Properties predicted by machine learning for possibly hypothetical materials (not first-principles results):

## titanite-type CaAlTaO5, Ca-site Li, in the growth that favours it most
ML-r2SCAN with HSE06 band edges results
remark: further charges may be stable
defect formation energy at the valence band maximum (q = 0): 2.5 eV

## InAl2As3 (Cc, monoclinic), In-site Sn, in the growth that favours it most
ML-r2SCAN with HSE06 band edges results
remark: further charges may be stable
defect formation energy at the valence band maximum (q = 0): 1.1 eV